Q: What does ML-r2SCAN+rVV10 give for amorphous As25Te58Se17 (remark: a learned potential made the glass)?
A: The density is 5.30 g/cm3.

Task: estimate the ML-r2SCAN+rVV10 result for single-layer WSSe (S side down) contacted by zinc(0001).
Answer: work of adhesion W_adh for rigid separation 0.45 J m⁻²

Q: What does ML-hybrid DFT (HSE06) give for Nb replacing Zr in CaZrO3 (space group Pnma) (remark: further charges may be stable)?
A: The donor level (0/+1) above Ev is 4.40 eV.

Task: estimate the ML-r2SCAN and r2SCAN+rVV10 result for Li4LuMgP3 (space group R3m).
Answer: clamped-ion dielectric permittivity ε(∞) 7.99

Q: What does ML-DFT (r2SCAN) give for dilute-limit Si incorporation in Nb (space group Im-3m)?
A: The E_sol relative to the pure solute element is -1.10 eV.

Task: estimate the ML-hybrid DFT (HSE06) result for MnSnCl4 (space group Fdd2).
Answer: predicted bandgap 3.91 eV

Q: What does ML-DFT (r2SCAN) give for the (11-22) surface of Zn5Hg5Se8S2 (space group P312)?
A: The γ_surf is 0.30 J m⁻².

Task: estimate the ML-r2SCAN with HSE06 band edges result for the AlGaN2(000-1)–antimony interface (remark: this method failed a lab check).
Answer: electron injection barrier 1.95 eV

Task: estimate the ML-r2SCAN+rVV10 result for amorphous Zr65Sr35 oxide (remark: a learned potential made the glass).
Answer: elastic modulus 96 GPa

Q: What does ML-r2SCAN+rVV10 give for amorphous Ge19Sb33Te48 (remark: a learned potential made the glass)?
A: The elastic modulus is 24.3 GPa.

Q: What does ML-r2SCAN+rVV10 give for InNF3 (space group C2/c) (remark: without LO-TO splitting)?
A: The highest optical phonon frequency at Γ is 2535 cm⁻¹.

Q: What does ML-DFT (r2SCAN) give for amorphous Al59Mg32Ta9 oxide (remark: a learned potential made the glass)?
A: The energy of formation (E_form) is -3.04 eV atom⁻¹.

Q: What does ML-r2SCAN+rVV10 give for F-43m gallium antimonide (110) on top of F-43m gallium phosphide (110) (remark: this method failed a lab check)?
A: The work of separation W_sep is 0.81 J m⁻².

Task: estimate the ML-r2SCAN+rVV10 result for Mg8Hg3MoSbTe11 (space group P1).
Answer: shear modulus G 10.9 GPa

Task: estimate the ML-hybrid DFT (HSE06) result for the (001) surface of PtGa2NH2Br (space group P-1) (from the bulk band edges).
Answer: ionization potential 5.93 eV

Q: What does ML-r2SCAN+rVV10 give for LiZn2AlS4 (space group I-42m)?
A: The bulk modulus B0 is 67 GPa.

Q: What does ML-DFT (r2SCAN) give for a largely disordered LaNb/a-HfO2 gate stack, interfacial oxygen 2 nm⁻² (remark: a learned potential made the glass)?
A: The work of adhesion Wad for rigid separation is 3.56 J m⁻².

Q: What does ML-r2SCAN+rVV10 with HSE06 band edges give for N replacing Se in ordered AgInTe0.5Se1.5 (space group C2) (remark: further charges may be stable)?
A: The acceptor level (−1/0) above Ev is 0.06 eV.

Task: estimate the ML-DFT (r2SCAN) result for ordered Sr0.25Ca0.75Al (space group Pmm2).
Answer: intraband plasma frequency 3.30 eV

Task: estimate the ML-r2SCAN+rVV10 result for two-layer MgPTe3 (remark: this method failed a lab check).
Answer: ideal work of separation 0.247 J m⁻²

Task: estimate the ML-DFT (r2SCAN) result for SrCr2Cu2O10 (space group Cmm2) (at T = 300 K).
Answer: lattice contribution to thermal conductivity in the isotopically pure limit 1.82 W m-1 K-1

Task: estimate the ML-hybrid DFT (HSE06) result for Ba2CaTi3O9 (space group P4/mmm).
Answer: predicted bandgap 3.21 eV

Q: What does ML-r2SCAN+rVV10 with HSE06 band edges give for Pnma YF3(101) on F-43m ZnSe(100)?
A: The valence band offset ΔEv (positive if lower in ZnSe) is -5.81 eV.

Q: What does ML-RPBE give for LiCo7(111) (space group Fm-3m)?
A: The RPBE adsorption energy of S is -2.05 eV.